# Output of a DFT surrogate for materials that may not exist (not first-principles results)

Calculations on a tetragonal LaOF(100)/cubic KBr(100) stack with ML-r2SCAN+rVV10 with HSE06 band edges yield a valence-band edge of LaOF above that of KBr of 0.16 eV.

Calculations on a SnSe(010) [Cmcm]/orthorhombic CaSc2O4(100) stack, lattice match 2 with ML-r2SCAN+rVV10 with HSE06 band edges yield a valence-band edge of SnSe above that of CaSc2O4 of 2.55 eV.